Neither calculated nor measured, every value below is a machine-learned model's estimate of what the named method would find. Some random noise has been added.

For YPb2 on SiGe(110) with substitutional Be on the Si site at the interface (remark: an idealized interface), we find the estimated r2SCAN segregation energy per atom (most stable interface position minus a position inside the semiconductor) to be -1.25 eV.
The value we adopt for the estimated r2SCAN best-site segregation energy (interface minus semiconductor interior) of a single W interstitial where TaRh3 meets Si(110) (remark: an idealized interface) is -2.1 eV.
Checked the estimated r2SCAN segregation energy per dopant atom for an interstitial Al atom at the interface that Si(111) forms with Gd5Si3 (remark: an idealized interface) and got about -2.8 eV.
The estimated r2SCAN value of the solute segregation energy (energy with the dopant at its preferred interface site less that with it in the semiconductor) for a single Pt interstitial at the interface of SiGe(110) with an overlayer of SrSi (remark: an idealized interface) is -2.6 eV.
The estimated r2SCAN data give the segregation energy (final minus initial energy as the dopant leaves the semiconductor interior for the best interface site) for the Hf interstitial at the interface between Pd (fcc) and Si(110) (remark: an idealized interface) as -3.2 eV.
Result for the Lu5Si3/Si(001) heterointerface hosting substitutional Mg on the Si site (remark: an idealized interface), estimated r2SCAN level, segregation energy (negative when the best interface site is more stable than a site inside the semiconductor): -2.58 eV.
Within estimated r2SCAN, the segregation energy per dopant atom for the TiIr/Si(001) heterointerface hosting an extra Ta atom between lattice sites (remark: an idealized interface) comes to about -2.4 eV.
The estimated r2SCAN data give the segregation energy (best interface site versus semiconductor bulk, negative values favour pile-up) for the Hf2Si (CuAl2 type)/Ge(001) heterointerface hosting one Mg atom in place of a host Ge atom (remark: an idealized interface) as -1.8 eV.
Density functional theory with estimated r2SCAN puts the segregation energy for one Li atom in an interstitial position at the interface that SiGe(001) forms with amorphous SrO (remark: an idealized interface; a learned potential made the glass) at -1.04 eV.
Turning to the C_Si substitutional defect at an interface site in the WSi2/Si(001) stack (remark: an idealized interface), the estimated r2SCAN minimum segregation energy (interface minus semiconductor interior, at the most favourable site) amounts to 0.3 eV.
The predicted segregation energy (negative when the best interface site is more stable than a site inside the semiconductor) for Al at a site normally held by Si at the interface of NiSb on Si(001) (remark: an idealized interface), using estimated r2SCAN, is -1.1 eV.
